Surrogate-model predictions for possibly hypothetical materials (not first-principles results).

Task: estimate the ML-r2SCAN+rVV10 result for Ba1 Be1 Ca1 P2 (Cmc21) (temperature: 300 K).
Answer: isotopically pure lattice thermal conductivity 3.6 W/(m K)

Task: estimate the ML-DFT-r2SCAN result for Mg1 P6 Se24 Ti4 (R-3) (temperature: 300 K).
Answer: isotopically pure lattice thermal conductivity 0.74 W/(m K)

Q: What does ML-r2SCAN+U give for Lu1 O6 V2 (P-1) (temperature: 300 K)?
A: The isotopically pure lattice thermal conductivity is 4.9 W/(m K).

Q: What does ML-r2SCAN+U give for Bi2 Ni1 O6 Ti1 (R3) (temperature: 300 K)?
A: The isotopically pure lattice thermal conductivity is 2.81 W/(m K).